Estimates for ideal, clean interfaces

At the ML-r2SCAN+rVV10 level, a Ca(111)/CoSi2(111) (fluorite structure) stack (remark: this method has passed no lab check, and failed one on pairs that react) shows a W_sep of 2.9 J m-2.

At the ML-r2SCAN+rVV10 level, cubic Fe(110) on cubic ScSe(100) shows a W_sep of 2 J m-2.

At the ML-r2SCAN+rVV10 level, CsCl-type NdZn(110) on orthorhombic Zr2Se(100) shows a W_sep of 1.7 J m-2.

According to ML-r2SCAN+rVV10, cubic Fe4N(111) on cubic MgSe(100) (remark: this method failed a lab check: work of separation) has a W_sep of 1.5 J m-2.

According to ML-r2SCAN+rVV10, P4/mmm BaNb4O6(100) on Pnma MoGe2(001) has a W_sep of 3 J m-2.

At the ML-r2SCAN+rVV10 level, an AgMg(110)/RuB2(210) (ruthenium diboride structure) stack (remark: this method has passed no lab check, and failed one on pairs that react) shows a W_sep of 2.6 J m-2.

At the ML-r2SCAN+rVV10 level, orthorhombic Pt2Ge3(001) on cubic ZrC(100) shows a W_sep of 2.2 J m-2.

At the ML-r2SCAN+rVV10 level, cubic SiGe(110) on tetragonal Pb2ZrTiO6(110) [perovskite (100)] shows a W_sep of 1.1 J m-2.

According to ML-r2SCAN+rVV10, cubic V3Sn(100) on rhombohedral Al2O3(01-12) (remark: this method failed a lab check: work of separation) has a W_sep of 2.2 J m-2.

According to ML-r2SCAN+rVV10, zircon-type NbBO4(110) on rhombohedral GaF3(11-20) has a W_sep of 1.6 J m-2.

At the ML-r2SCAN+rVV10 level, P63/mmc Be(0001) on R-3m RbHoO2(0001) (remark: this method failed a lab check: work of separation) shows a W_sep of 0.4 J m-2.

According to ML-r2SCAN+rVV10, α-Ti2Se(010) on bcc Ta(100) has a W_sep of 3.7 J m-2.

At the ML-r2SCAN+rVV10 level, Fm-3m CaF2(110) on Pnma YCrO3(001) shows a W_sep of 1.4 J m-2.

According to ML-r2SCAN+rVV10, TiSi2(010) (Fddd) on rhombohedral SrSn2As2(0001) has a W_sep of 1 J m-2.

According to ML-r2SCAN+rVV10, hexagonal Zr5Si3(0001) on rhombohedral Pt3Te4(0001) has a W_sep of 2 J m-2.

At the ML-r2SCAN+rVV10 level, hexagonal SrCuAs(11-20) on trigonal MgI2(0001) shows a W_sep of 0.3 J m-2.

According to ML-r2SCAN+rVV10, a Fe(110)/YB2(10−11) (aluminium diboride structure) stack (remark: this method has passed no lab check, and failed one on pairs that react) has a W_sep of 3.8 J m-2.

At the ML-r2SCAN+rVV10 level, orthorhombic BaMgF4(010) on orthorhombic SrZrO3(001) shows a W_sep of 1 J m-2.

According to ML-r2SCAN+rVV10, hexagonal Mo2GaC(0001) on orthorhombic HfSi2(010) has a W_sep of 5.2 J m-2.

At the ML-r2SCAN+rVV10 level, monoclinic Nb2Se(100) on rhombohedral Ga2O3(10-11) (remark: this method failed a lab check: work of separation) shows a W_sep of 1.6 J m-2.

According to ML-r2SCAN+rVV10, rhombohedral PdCoO2(01-15) on tetragonal SnO2(101) (remark: this method failed a lab check: work of separation) has a W_sep of 1.8 J m-2.

According to ML-r2SCAN+rVV10, cubic BaMoO3(111) on tetragonal AlInP2(100) [zincblende (110)] (remark: this method failed a lab check: work of separation) has a W_sep of 1.9 J m-2.

According to ML-r2SCAN+rVV10, a Be(0001)/Pd-terminated PdCoO2(0001) (delafossite structure) stack (remark: this method has passed no lab check, and failed one on pairs that react) has a W_sep of 5.5 J m-2.

According to ML-r2SCAN+rVV10, double perovskite Ca3WO6(001) on cubic CuI(110) has a W_sep of 0.4 J m-2.

At the ML-r2SCAN+rVV10 level, P63/mcm Sc5Ge3(10-10) on Im-3m Ta(110) shows a W_sep of 3.9 J m-2.

According to ML-r2SCAN+rVV10, kesterite Cu2ZnSnS4(001) on orthorhombic Rb2Se3(010) has a W_sep of 0.8 J m-2.

According to ML-r2SCAN+rVV10, tetragonal PdHg(101) on rhombohedral RbTbSe2(10-14) (remark: this method failed a lab check: work of separation) has a W_sep of 0.7 J m-2.

At the ML-r2SCAN+rVV10 level, orthorhombic AlGaN2(110) [wurtzite (10-10)] on rhombohedral RbSmS2(10-11) shows a W_sep of 0.8 J m-2.

At the ML-r2SCAN+rVV10 level, orthorhombic TiSi(001) on monoclinic MgMoO4(110) (remark: this method failed a lab check: work of separation) shows a W_sep of 0.7 J m-2.

At the ML-r2SCAN+rVV10 level, I4/mcm Hf2Ge(211) on Pm-3m LaMg(100) shows a W_sep of 2.4 J m-2.

At the ML-r2SCAN+rVV10 level, Pm-3m NiAl(110) on I4/mmm NbGa3(001) shows a W_sep of 3 J m-2.

According to ML-r2SCAN+rVV10, tetragonal Mn3Ga(001) on cubic TiW(110) [bcc (110)] has a W_sep of 4.1 J m-2.